* amorphous In38Zn31Ga31 oxide: ML-r2SCAN+rVV10 (remark: a learned potential made the glass) formation energy E_f -1.79 eV/atom
* amorphous In73N14Ga7Ti6 oxide: ML-r2SCAN+rVV10 (remark: a learned potential made the glass) formation energy E_f -1.91 eV/atom
* amorphous SiNbAlOxNy (Si:Nb:Al = 44:38:18, O:N = 78:22): ML-r2SCAN+rVV10 (remark: a learned potential made the glass) formation energy E_f -2.50 eV/atom
* amorphous Mo84Zr16: ML-r²SCAN (remark: a learned potential made the glass) formation energy E_f 0.27 eV/atom
* amorphous Cu57Fe15Al20P8: ML-r²SCAN (remark: a learned potential made the glass) formation energy E_f -0.06 eV/atom
* amorphous Ga38Ge26S25Se11: ML-r2SCAN+rVV10 (remark: a learned potential made the glass) formation energy E_f -0.32 eV/atom
* W₀.₇₂Sr₀.₁₅Si₀.₁₃ glass: ML-r²SCAN (remark: a learned potential made the glass) formation energy E_f 0.40 eV/atom
* amorphous Ta₀.₁₆Ge₀.₃₄P₀.₁₈S₀.₃₂: ML-r2SCAN+rVV10 (remark: a learned potential made the glass) formation energy E_f -0.25 eV/atom